Please note that all values here are machine-learned estimates of the indicated method's results, not actual calculations or measurements. Some random noise has been added.

When a film of Cu(111) on MnP-type NiGe(111) with F at a coverage of 0.33 ML at the interface (remark: this method has passed no lab check, and failed one on pairs that react) is treated with ML-predicted r2SCAN+rVV10, the relaxed work of separation (impurity left on the energetically preferred surface) is 1.3 J/m2.
Within the ML-predicted HSE06 approximation, the pair dissociation energy (energy needed to split the neutral pair into isolated neutral defects) for an interstitial Au atom paired with one Ru atom in an interstitial position at nearest-neighbour distance in silicon takes the value about 0.6 eV.
For the first-neighbour pair formed by Ca on a host lattice site and interstitial Pd in germanium (remark: all defects neutral), the pairwise binding energy at the ML-predicted HSE06 level of theory is about 2.2 eV.
For the capture energy (drop in energy on adding one neutral interstitial to the neutral cluster) of interstitial Pd bound to the dopant-decorated vacancy SbV in Ge, ML-predicted HSE06 yields 2.6 eV.
Evaluating the defect-defect binding energy for interstitial Pt next to Te substituting for S in bulk 2H-MoS2 (remark: all defects neutral) with ML-predicted HSE06 gives about 0.2 eV.
With exchange and correlation described by ML-predicted HSE06, the neutral complex binding energy for crystalline InGaZnO4, with Ga and Zn ordered in rows with the Zn monovacancy sitting right next to a single As atom replacing O is 3.42 eV.
For reference, the ML-predicted HSE06 pair binding strength (energy by which the neutral pair lies below its separate neutral constituents) for the 1NN complex of interstitial Ag with an interstitial vanadium atom in Ge (Fd-3m) is 0.7 eV.
The overall cluster binding energy (all species neutral, positive when more stable than the fully separated parts) for the TePV cluster in Ge (Fd-3m), according to ML-predicted HSE06, is 3.8 eV.
